Surrogate-model predictions

Q: What does estimated HSE06 hybrid DFT give for the F<sub>N</sub>–Be<sub>B</sub> complex in h-BN in No. 194 (remark: shallow levels aren't counted)?
A: The acceptor level (0/-) below E<sub>c</sub> is 1.36 eV.

Q: What does surrogate HSE06 hybrid DFT give for the Si<sub>Zr</sub>–F<sub>O</sub> complex in ordered Hf<sub>0.5</sub>Zr<sub>0.5</sub>O<sub>2</sub> in No. 7 (ordered alloy) (remark: shallow levels aren't counted)?
A: The transition level (3-/5-) below E<sub>c</sub> is 0.15 eV.

Q: What does ML-predicted HSE06 hybrid DFT give for As on O's site next to Be on Mg's site in MgO in Fm-3m (remark: shallow levels aren't counted)?
A: The transition level (5+/3+) below E<sub>c</sub> is 6.07 eV.

Q: What does ML-HSE06 hybrid DFT give for the N<sub>S</sub>–Be<sub>Mo</sub> complex in 2H-MoS<sub>2</sub> (remark: shallow levels aren't counted)?
A: The triple acceptor level (2-/3-) below E<sub>c</sub> is 0.3 eV.

Q: What does ML-predicted HSE06 hybrid DFT give for the Cl<sub>i</sub>–Be<sub>Al</sub> complex in corundum (Al<sub>2</sub>O<sub>3</sub>) (remark: shallow levels aren't counted)?
A: The acceptor level (0/-) below E<sub>c</sub> is 4.17 eV.

Task: estimate the estimated HSE06 hybrid DFT result for the W<sub>Hf</sub>–Na<sub>Hf</sub> complex in monoclinic HfO<sub>2</sub> in No. 14 (remark: shallow levels aren't counted).
Answer: double acceptor level (-/2-) below E<sub>c</sub> 2.09 eV

Q: What does estimated HSE06 hybrid DFT give for Y on Al's site next to interstitial O in wurtzite AlN in P63mc (remark: shallow levels aren't counted)?
A: The transition level (0/2-) below E<sub>c</sub> is 2.59 eV.

Task: estimate the surrogate HSE06 hybrid DFT result for the P<sub>In</sub>–Cu<sub>In</sub> complex in bixbyite In<sub>2</sub>O<sub>3</sub> (remark: shallow levels aren't counted).
Answer: double donor level (2+/+) below E<sub>c</sub> 1.83 eV

Task: estimate the estimated HSE06 hybrid DFT result for La on Ti's site next to interstitial Be in rutile TiO2 in P42/mnm (remark: shallow levels aren't counted).
Answer: triple donor level (3+/2+) below E<sub>c</sub> 3.07 eV

Task: estimate the estimated HSE06 hybrid DFT result for the S<sub>C</sub>–Cl<sub>C</sub> complex in 4H-CSi (remark: shallow levels aren't counted).
Answer: transition level (3+/+) below E<sub>c</sub> 1.27 eV

Task: estimate the surrogate HSE06 hybrid DFT result for the Cu<sub>i</sub>–Nb<sub>Zr</sub> complex in monoclinic O<sub>2</sub>Zr in No. 14 (remark: shallow levels aren't counted).
Answer: double donor level (2+/+) below E<sub>c</sub> 1.69 eV

Q: What does ML-estimated HSE06 hybrid DFT give for the Mn<sub>i</sub>–Mo<sub>Sn</sub> complex in rutile O<sub>2</sub>Sn in No. 136 (remark: shallow levels aren't counted)?
A: The double donor level (2+/+) below E<sub>c</sub> is 0.79 eV.

Q: What does ML-estimated HSE06 hybrid DFT give for the O<sub>i</sub>–K<sub>i</sub> complex in quartz (O<sub>2</sub>Si) in No. 154 (remark: shallow levels aren't counted)?
A: The acceptor level (0/-) below E<sub>c</sub> is 4.53 eV.

Q: What does ML-predicted HSE06 hybrid DFT give for the Cl<sub>i</sub>–F<sub>O</sub> complex in monoclinic Ga<sub>2</sub>O<sub>3</sub> (remark: shallow levels aren't counted)?
A: The donor level (+/0) below E<sub>c</sub> is 1.52 eV.

Task: estimate the ML-HSE06 hybrid DFT result for Hf on Ca's site next to Zn on Ca's site in CaF2 in Fm-3m (remark: shallow levels aren't counted).
Answer: transition level (2+/0) below E<sub>c</sub> 2.45 eV

Task: estimate the ML-predicted HSE06 hybrid DFT result for the O<sub>i</sub>–Mn<sub>i</sub> complex in Si (remark: shallow levels aren't counted).
Answer: double donor level (2+/+) below E<sub>c</sub> 0.94 eV

Task: estimate the surrogate HSE06 hybrid DFT result for the Cu<sub>i</sub>–S<sub>C</sub> complex in C in No. 227 (remark: shallow levels aren't counted).
Answer: double donor level (2+/+) below E<sub>c</sub> 4.56 eV

Q: What does surrogate HSE06 hybrid DFT give for the P<sub>Al</sub>–Ga<sub>Al</sub> complex in AlAs (remark: shallow levels aren't counted)?
A: The double donor level (2+/+) below E<sub>c</sub> is 0.96 eV.